Approximate values: calculated results with some random noise added.

The approximate r2SCAN+rVV10 with HSE06 band edges band offset CBM(film) − CBM(substrate) for Fdd2 Ba3P4(110) on R-3m CuFeO2(01-12) is about -0.12 eV.
For Pna21 MgGeN2(100) on C2/m HgCdO2(100), the approximate r2SCAN+rVV10 with HSE06 band edges band offset CBM(film) − CBM(substrate) is 2.38 eV.
Entry for a tetragonal TeO2 (100)/monoclinic ScNbO4 (010) stack: approximate r2SCAN+rVV10 with HSE06 band edges band offset CBM(film) − CBM(substrate) = 0.04 eV.
Entry for a tetragonal GeO2 (100)/hexagonal BaAgP (10-10) stack: approximate r2SCAN+rVV10 with HSE06 band edges band offset CBM(film) − CBM(substrate) = -0.79 eV.
Modelling a monoclinic InTaO4 (010)/monoclinic ZnV2O6 (001) stack with approximate r2SCAN+rVV10 with HSE06 band edges, one finds that the band offset CBM(film) − CBM(substrate) is about 0.80 eV.
For an orthorhombic AlGaN2 (110) [wurtzite (10-10)]/rhombohedral LaCuO2 (01-12) stack, the band offset CBM(film) − CBM(substrate) at the approximate r2SCAN+rVV10 with HSE06 band edges level of theory is about -0.12 eV.
The table lists the approximate r2SCAN+rVV10 with HSE06 band edges band offset CBM(film) − CBM(substrate) for a tetragonal ScPO4 (100)/hexagonal CuScO2 (10-10) stack as about -1.46 eV.
With exchange and correlation described by approximate r2SCAN+rVV10 with HSE06 band edges, the band offset CBM(film) − CBM(substrate) for a rock-salt KI (110)/monoclinic As2Se3 (010) stack is 2.21 eV.
The approximate r2SCAN+rVV10 with HSE06 band edges number for the band offset CBM(film) − CBM(substrate) of a spinel MgSc2S4 (110)/orthorhombic GeSe (001) stack is -0.40 eV.
Using approximate r2SCAN+rVV10 with HSE06 band edges, we find that the band offset CBM(film) − CBM(substrate) for a cubic HfO2 (111)/orthorhombic Zn2SnO4 (101) [spinel (111)] stack is -0.10 eV.
The entry for a cubic InSb (111)A/hexagonal MoS2 (0001) stack records the approximate r2SCAN+rVV10 with HSE06 band edges band offset CBM(film) − CBM(substrate) as about -0.09 eV.
The value we adopt for the approximate r2SCAN+rVV10 with HSE06 band edges band offset CBM(film) − CBM(substrate) of an antifluorite Na2Te (110)/orthorhombic LaYO3 (100) stack is -2.36 eV.
The approximate r2SCAN+rVV10 with HSE06 band edges data give the band offset CBM(film) − CBM(substrate) for R-3m SrCN2(01-12) on P-3m1 SnSe2(0001) as about 4.0 eV.
The approximate r2SCAN+rVV10 with HSE06 band edges data give the band offset CBM(film) − CBM(substrate) for a cubic ZnSe (110)/hexagonal MoS2 (0001) stack as 0.69 eV.
